Neither calculated nor measured, every value below is a machine-learned model's estimate of what the named method would find. Some random noise has been added.

Evaluating the trapping energy (energy released when the neutral cluster binds one more neutral interstitial) for interstitial N held at a single S4V defect in diamond-cubic Ge with estimated HSE06 gives 1.7 eV.
Estimated HSE06 puts the binding energy (positive if they attract) (between neutral defects) for a defect pair of a Li dopant on a Ge site and a Mg dopant on a Ge site in zinc-blende Si0.5Ge0.5 (an ordered alloy) at 2.59 eV.
In this work, the interfacial work of separation (both surfaces relaxed, impurity retained by the one that binds it more strongly) for Cu3Au(111) on TiSi2(111) (C49 type) with 11.7 atoms/nm² of N between them (remark: not checked against measurements) at the estimated r2SCAN level is 0.9 J/m^2.
Result for a single Be2N2V defect in germanium, estimated HSE06 level, vacancy-dopant cluster binding energy (amount by which the neutral cluster lies below all its isolated neutral parts): 4.08 eV.
For Tl(0001) bonded to sinoite-structured Si2N2O(110) with F at 2.0 atoms per nm² in between (remark: not checked against measurements), the interfacial work of separation at the estimated r2SCAN level of theory is about 0.99 J/m^2.
With the estimated r2SCAN functional, the segregation energy for an extra Pt atom between lattice sites at the buried interface of Gd5Si3 (relaxed from COD 1533596)-covered Si(111) (remark: an idealized interface) works out to -3.2 eV.
In the case of the P-on-Si substitution at the plane of contact between Ca5Ge3 and Si(110) (remark: an idealized interface), the minimum segregation energy (interface minus semiconductor interior, at the most favourable site) from estimated r2SCAN is about -1.26 eV.
